Estimates, from a fitted model

For each compound: ML-estimated band gap [eV]; ML-estimated elastic modulus [GPa]; ML-estimated bulk modulus [GPa]
GaRbSe₂ = 2.71 29.5 23.8
CaPd2.95Ni0.05O4 = 0.22 150 191
AsSe0.03S0.97I = 1.97 23.8 15.2
CuHgSeCl₀.₉I₀.₁ (space group Pbam) = 1.78 34.3 36.9
ZnCs₂Si₃S₈ = 4.23 29.3 20.9
CuEu₂BaO₅ (space group P-4b2) = 1.96 131 113
NiC₂O₂N₂ = 3.43 66 37.9
Sn₀.₀₅Pb₀.₉₅Se₀.₉S₀.₁ = 0.19 66 51
CoTiDy₂O₆ = 1.97 207 174
Sr5As3IO12 = 4.44 84 73
Ba₂GeSb₃.₆Bi₀.₄S₁₀ = 1.92 40.5 30.0
RbBiTe3O8 = 3.23 48.7 34.6
CuLa₃SiSe₇ = 2.14 76 59
S₂W₀.₂Mo₀.₈ = 1.97 99 54
CuZrO₃ (space group R-3) = 2.62 158 128
Rb2Ga2Al2O7 = 5.32 94 73
CuGaZnS₃ = 2.55 93 84
Ge₀.₉₆Si₀.₀₄Te = 0.68 52 36.4
Al₅KS₈ = 3.67 46.2 30.5
LuAgCs₂Cl₆ (space group Fm-3m) = 5.43 29.9 27.7
magnesium germanium phosphide = 2.08 87 71
Ag₂Sr₃Ge₂Se₈ (space group I-43d) = 1.95 51 41.3
Gd₀.₆₇Sc₁.₃₃Se₃ = 1.15 83 68
Fe₀.₉₇In₀.₀₃Se = 0.84 47.9 31.2
Re₂Ce₂Te₅S₂ = 0.30 55 50
HGdS₂ = 3.05 65 57
In₀.₉₄Ga₀.₀₆N = 1.04 151 133
ScCu₃S₃ = 1.14 98 84
Ba3Tb2P4Se16 = 2.18 37.4 29.7
Y₀.₉₅Sb₀.₀₅OCl = 5.52 101 84
Al₄Lu₂O₉ = 6.70 281 193
Ag0.2444Cu0.9776Ga5.187Te7.591 = 1.13 53 39.2